# Learned estimates of DFT results (not calculations)

monoclinic SrFe$_{3}$(As$_{2}$O$_{7}$)$_{2}$ (P2$_{1}$/c, monoclinic), calculated at 300 K by ML-r2SCAN+U => lattice heat conductivity 2.38 W/(m·K)
triclinic SrAgF$_{6}$ (P$\bar{1}$, triclinic) by ML-r2SCAN => predicted hydrostatic deformation potential of the gap (dE_g/dlnV) 0.52 eV
trigonal potassium lutetium double molybdate (P$\bar{3}$m1, trigonal) by ML-r2SCAN => absolute infrared intensity of the most intense band 6502 km/mol
La2O2(O2) (C2/m), (111) surface by ML-r2SCAN => height of occupied surface states above the valence-band maximum (VBM) 0.293 eV